crystal & space group & system & method & remark & result \\
\hline
barium strontium magnesium fluoride (BaSrMgF$_6$) & P-31c & (11-22) facet & ML-r2SCAN & - & ionization potential (IP) 7.66 eV \\
Ca11Ga6Si10O40 & Ia-3d & Cl on O's site & ML-r2SCAN with HSE06 band edges & further charges may be stable & charge-state transition level (1+/0) referenced to the VBM 5.48 eV \\
amorphous silicon aluminum titanium oxide (Al/(Si+Al+Ti) = 0.19, Ti/(Si+Al+Ti) = 0.07) & - & - & an ML model of a learned potential & - & density 2.28 g/cm³ \\
rhombohedral ScAlCO(01-12) on top of monoclinic bismuth vanadate (010) & - & - & ML-r2SCAN+rVV10 with HSE06 band edges & - & E$_v$(ScAlCO) - E$_v$(BiVO$_4$) 2.83 eV \\
selenium in copper at 900 K & - & - & ML-r2SCAN & - & free energy of grain boundary segregation -0.78 eV \\
AgGaSSe & Cc & - & ML-r2SCAN & - & CBM effective mass 0.147 m₀ \\
OsSbSe & P2$_1$3 & Os and Sb on each other's sites, charge: 0 & ML-r2SCAN & - & total energy change on exchanging the positions of two nearby atoms 4.39 eV \\
amorphous Zr57La35Al8 oxide & - & - & ML-r2SCAN & a learned potential made the glass & dielectric constant κ (static) 23.4 \\